Neural-network predictions for materials that may not exist

ordered Hf$_{0.5}$Zr$_{13.5}$Te$_{13}$ (No. 38) by ML-r2SCAN meta-GGA -> predicted E$_{gap}$ 0.0 eV
Sr$_{4}$(PO$_{4}$)$_{3}$ (No. 122) by ML-r2SCAN+U -> predicted E$_{gap}$ 0.0 eV